A fitted model's guesses for materials that may not exist

At the ML-DFT (r2SCAN) level, a neutral missing gallium atom in RuIr15Ni6Ga3Cr8 (Pmm2) (gallium-rich environment) shows a formation energy of 2.66 eV. According to ML-r²SCAN+rVV10, a neutral missing antimony atom in BiSbSe3 (R3m) (antimony-rich environment) has a formation energy of 1.43 eV. According to ML-DFT (r2SCAN), a neutral Al vacancy in Ti8Al (Cmcm) (Al-rich) has a formation energy of 3.32 eV. According to ML-DFT (r2SCAN), a neutral missing oxygen atom in Bi2O2Se (bismuth oxyselenide) (I4/mmm) (oxygen-rich environment) has a formation energy of 3.38 eV. According to ML-r²SCAN+rVV10, a neutral missing oxygen atom in W2ZrO7 (C2/c) (oxygen-rich environment) has a formation energy of 5.34 eV. At the ML-DFT (r2SCAN) level, a neutral missing beryllium atom in HfSnBe2P4 (I-4) (beryllium-rich environment) shows a formation energy of 3.06 eV. According to ML-DFT (r2SCAN), a neutral missing silicon atom in Rb2Si4O9 (P31m) (silicon-rich environment) has a formation energy of 13.02 eV. At the ML-DFT (r2SCAN) level, a neutral missing oxygen atom in V5O4 (I4/m) (oxygen-rich environment) shows a formation energy of 5.37 eV. At the ML-DFT (r2SCAN) level, a neutral S vacancy in Sc2GeS (R-3m) (S-rich) shows a formation energy of 4.96 eV. According to ML-DFT (r2SCAN), a neutral Li vacancy in Li4In4Sn (I4/mmm) (Li-rich) has a formation energy of 0.82 eV. According to ML-DFT (r2SCAN), a neutral missing nitrogen atom in ScYB2N4 (Pna2_1) (nitrogen-rich environment) has a formation energy of 4.28 eV. At the ML-r²SCAN+rVV10 level, a neutral Cu vacancy in K2CuVS4 (Fddd) (Cu-rich) shows a formation energy of 1.75 eV. According to ML-DFT (r2SCAN), a neutral missing oxygen atom in Fe2GeO5 (Cmcm) (oxygen-rich environment) has a formation energy of 3.79 eV. According to ML-DFT (r2SCAN), a neutral S vacancy in Nd3CoGaS7 (P63) (S-rich) has a formation energy of 2.29 eV. At the ML-DFT (r2SCAN) level, a neutral missing oxygen atom in Zn2Ge3O8 (P6_3mc) (oxygen-rich environment) shows a formation energy of 4.52 eV. According to ML-DFT (r2SCAN), a neutral missing boron atom in Mn3B (P6_3/mmc) (boron-rich environment) has a formation energy of 1.88 eV. According to ML-r²SCAN+rVV10, a neutral Ag vacancy in Ag2GeSeS2 (Imm2) (Ag-rich) has a formation energy of 0.47 eV. At the ML-DFT (r2SCAN) level, a neutral Se vacancy in MgMnNb6Te6Se6 (Pm) (Se-rich) shows a formation energy of 3.36 eV. At the ML-r²SCAN+rVV10 level, a neutral missing magnesium atom in MgCs2S3 (P-1) (magnesium-rich environment) shows a formation energy of 4.65 eV. At the ML-DFT (r2SCAN) level, a neutral missing samarium atom in Sm9Sb5O5 (P4/n) (samarium-rich environment) shows a formation energy of 2.11 eV. According to ML-DFT (r2SCAN), a neutral missing oxygen atom in Hf2Ag3NaO6 (P6_322) (oxygen-rich environment) has a formation energy of 4.14 eV. According to ML-DFT (r2SCAN), a neutral missing palladium atom in Pd2LaCr2Mo (P4mm) (palladium-rich environment) has a formation energy of 1.78 eV. According to ML-DFT (r2SCAN), a neutral missing oxygen atom in Rh6Sc4O19 (I23) (oxygen-rich environment) has a formation energy of 1.17 eV. According to ML-DFT (r2SCAN), a neutral missing boron atom in HfGd2B4 (C2/m) (boron-rich environment) has a formation energy of 2.10 eV.